Neural-network predictions for materials that may not exist

cubic CsBr(110)/rhombohedral LaAlO<sub>3</sub>(10-14) interface
functional: ML-r²SCAN+rVV10
interface dipole Δ: -1.42 eV

Sr2(SeO3)F2 [Pnma], at 300 K
functional: ML-r²SCAN
100 × κ<sub>C</sub>/(κ<sub>P</sub> + κ<sub>C</sub>): 16.3